# A fitted model's guesses for known or invented materials

Q: What does ML-r²SCAN+rVV10 give for double-layer TaMoS4 (remark: this method failed a lab check)?
A: The ideal work of separation is 0.38 J/m2.

Task: estimate the ML-DFT-r2SCAN result for the (01-12) Ba3Ti2IrO9 surface (R-3m).
Answer: E_surf 1.0 J/m2

Task: estimate the ML model of the study of adsorption in HSE06+D4 (starting from r²SCAN's structures) result for the (2 0 1) Lu2Cu2Ge surface (P4/mbm).
Answer: ΔE_ads(CO) at the HSE06-D4 level -1.7 eV

Task: estimate the ML-DFT-HSE06 result for a-Se-Si-Ge (19 at.% Si and 15 at.% Ge, balance Se) (remark: a learned potential made the glass).
Answer: predicted energy gap excluding band tails 2.5 eV

Task: estimate the ML-DFT-HSE06 result for CaBi2Se2S2 (R3).
Answer: electronic dielectric constant 10

Q: What does ML-DFT-r2SCAN give for a Nb3Ga contact to GaN (000-1)?
A: The interfacial energy is 0.5 J/m2.

Q: What does ML-DFT-r2SCAN give for a-Si-Ge-P-O (cation ratio Si:Ge:P = 57:28:15) (remark: a learned potential made the glass)?
A: The εs is 4.5.

Q: What does ML-DFT-r2SCAN give for the (0 2 3) Mg3In2Ga3SiAu surface (C2/m)?
A: The E_surf is 0.7 J/m2.